Rough figures, taken from calculations and perturbed at random.

In approximate r²SCAN, the GB segregation free energy associated with Na in Mo at 550 K is about -1.25 eV.
Based on approximate r²SCAN, the GB segregation free energy for the Pt host with S solute at T = 850 K is estimated at -0.98 eV.
With the approximate r²SCAN functional, the GB segregation free energy for F in Ru at 650 K works out to -1.94 eV.
The predicted GB segregation free energy for the Co host with Nb solute at T = 650 K, using approximate r²SCAN, is -0.80 eV.
The short answer is that the approximate r²SCAN GB segregation free energy for the Ni host with Cr solute at T = 650 K is -0.2 eV.
For K in Ta at 800 K, the GB segregation free energy at the approximate r²SCAN level of theory is -1.8 eV.
Estimated GB segregation free energy for the Ni host with Sr solute at T = 700 K (approximate r²SCAN): about -2.34 eV.
Result for the Mo host with Pb solute at T = 650 K, approximate r²SCAN level, GB segregation free energy: -1.33 eV.
